Machine-learning estimates, not calculations

ML-HSE06 gives Cd substituting for Hf with Ba on the Hf sublattice as its nearest neighbour in monoclinic HfO2 in P21/c a binding energy with pair and constituents neutral of 1.32 eV. ML-predicted HSE06 predicts that a single Si vacancy directly beside the P_C substitutional defect in 4H-SiC has a fixed-charge binding energy (q = -3) of 3.77 eV.